ML-r2SCAN predicts that SiOSe in I212121 has an average electron effective mass of 0.5 mₑ.
ML-HSE06 predicts that Pb on Bi's site in BiSbTe3 in P2/m (remark: further charges may be stable) has a (0/-) acceptor level above the valence band of 0.0 eV.
ML-r2SCAN predicts that Ca8In2Si in Immm has an electron-phonon resistivity at 300 K of 68 μΩ·cm.
ML-r2SCAN predicts that amorphous Si60B28Ba12 oxide (remark: a learned potential made the glass) has a static k value of 5.3.
ML-r2SCAN with HSE06's shift gives amorphous Si73Sr17Zr10 oxynitride with 37% N (remark: a learned potential made the glass; this method failed a lab check) an estimated band gap energy by the Tauc method of 4.1 eV.
ML-r2SCAN predicts that CoBe2H5 in I4 has a G of 35 GPa.
ML-r2SCAN with HSE06 band edges predicts that nitrogen-site gadolinium (Gd_N) in C3H10N2O2 in P21 (in the growth regime where the defect forms most readily) (remark: further charges may be stable) has a formation energy ΔEf with the Fermi level at the center of the bandgap of 5.2 eV.
ML-r2SCAN predicts that the interface between HfOs and ZrO2, interfacial oxygen 2 nm⁻² (remark: a learned potential made the glass; this method failed a lab check) has a metal gate effective work function of 3.7 eV.